1. KLi5(VO4)2 (space group P21): ML-r2SCAN (remark: without LO-TO splitting) highest optical phonon frequency at Γ 913 cm⁻¹
2. S3Sr2Zn (space group Pnma, no. 62): ML-r2SCAN (remark: without LO-TO splitting) highest optical phonon frequency at Γ 328 cm⁻¹
3. strontium yttrium niobate (space group Fm-3m, no. 225): ML-r2SCAN (remark: without LO-TO splitting) highest optical phonon frequency at Γ 838 cm⁻¹
4. LiMgIrH6 (space group F-43m): ML-r2SCAN (remark: without LO-TO splitting) highest optical phonon frequency at Γ 2147 cm⁻¹
5. BaRa7Sb16O48 (space group Cmcm): ML-r2SCAN (remark: without LO-TO splitting) highest optical phonon frequency at Γ 801 cm⁻¹
6. RuSe6Si2Ti (space group R3, no. 146): ML-r2SCAN (remark: without LO-TO splitting) highest optical phonon frequency at Γ 519 cm⁻¹
7. Hg2GeS4 (space group I-4): ML-r2SCAN+rVV10 (remark: without LO-TO splitting) highest optical phonon frequency at Γ 388 cm⁻¹
8. C10H18O5 (space group C2, no. 5): ML-r2SCAN+rVV10 (remark: without LO-TO splitting) highest optical phonon frequency at Γ 3173 cm⁻¹
9. InSTl (space group C2/m, no. 12): ML-r2SCAN+rVV10 (remark: without LO-TO splitting) highest optical phonon frequency at Γ 247 cm⁻¹
10. CoH2O10P2Zn3 (space group P2_1, no. 4): ML-r2SCAN (remark: without LO-TO splitting) highest optical phonon frequency at Γ 3197 cm⁻¹
11. GeK3Te3 (space group C2/c, no. 15): ML-r2SCAN+rVV10 (remark: without LO-TO splitting) highest optical phonon frequency at Γ 251 cm⁻¹
12. Ac3Al2AuCd2S10 (space group Cc, no. 9): ML-r2SCAN (remark: without LO-TO splitting) highest optical phonon frequency at Γ 469 cm⁻¹
13. lithium metavanadate (space group Cc, no. 9): ML-r2SCAN (remark: without LO-TO splitting) highest optical phonon frequency at Γ 999 cm⁻¹
14. HfNNbO3 (space group P2_1, no. 4): ML-r2SCAN (remark: without LO-TO splitting) highest optical phonon frequency at Γ 821 cm⁻¹
15. Al3NaO5 (space group C2/c, no. 15): ML-r2SCAN (remark: without LO-TO splitting) highest optical phonon frequency at Γ 935 cm⁻¹
16. Hf2O7W (space group P-1, no. 2): ML-r2SCAN+rVV10 (remark: without LO-TO splitting) highest optical phonon frequency at Γ 926 cm⁻¹
17. niobium phosphide (space group I4_1md, no. 109): ML-r2SCAN (remark: without LO-TO splitting) highest optical phonon frequency at Γ 406 cm⁻¹
18. Ca3Zn (space group Cmcm): ML-r2SCAN (remark: without LO-TO splitting) highest optical phonon frequency at Γ 179 cm⁻¹
19. S7SiV2 (space group Pa-3, no. 205): ML-r2SCAN+U+rVV10 (remark: without LO-TO splitting) highest optical phonon frequency at Γ 532 cm⁻¹
20. Ba3Mn3O14Ru2Te (space group R-3, no. 148): ML-r2SCAN (remark: without LO-TO splitting) highest optical phonon frequency at Γ 719 cm⁻¹
21. O8SiSn6 (space group F-43m, no. 216): ML-r2SCAN (remark: without LO-TO splitting) highest optical phonon frequency at Γ 827 cm⁻¹
22. As4F7I6Na3O (space group P1, no. 1): ML-HSE06 (remark: without LO-TO splitting) highest optical phonon frequency at Γ 787 cm⁻¹
23. AsBa2O7V (space group Immm, no. 71): ML-r2SCAN (remark: without LO-TO splitting) highest optical phonon frequency at Γ 909 cm⁻¹
24. CdMgSe2 (space group P-4m2, no. 115): ML-r2SCAN+rVV10 (remark: without LO-TO splitting) highest optical phonon frequency at Γ 290 cm⁻¹
25. TlYRuH6 (space group F-43m): ML-r2SCAN (remark: without LO-TO splitting) highest optical phonon frequency at Γ 1985 cm⁻¹
26. Cl23Er3Fr6Na3Sb (space group C2, no. 5): ML-r2SCAN+rVV10 (remark: without LO-TO splitting) highest optical phonon frequency at Γ 309 cm⁻¹
27. GeLiNdO4 (space group Pbcn, no. 60): ML-r2SCAN (remark: without LO-TO splitting) highest optical phonon frequency at Γ 819 cm⁻¹
28. MgCd3S4 (space group I-42m): ML-r2SCAN+rVV10 (remark: without LO-TO splitting) highest optical phonon frequency at Γ 339 cm⁻¹
29. Al6Cd3Sb4Se16Te2 (space group Pnma, no. 62): ML-r2SCAN (remark: without LO-TO splitting) highest optical phonon frequency at Γ 414 cm⁻¹
30. Cs2HfO3 (space group Cmce, no. 64): ML-r2SCAN (remark: without LO-TO splitting) highest optical phonon frequency at Γ 776 cm⁻¹
31. SrMn4Al2Ge4 (space group I4/mmm): ML-r2SCAN (remark: without LO-TO splitting) highest optical phonon frequency at Γ 313 cm⁻¹
32. potassium hexafluorobismuthate (space group R-3, no. 148): ML-r2SCAN (remark: without LO-TO splitting) highest optical phonon frequency at Γ 558 cm⁻¹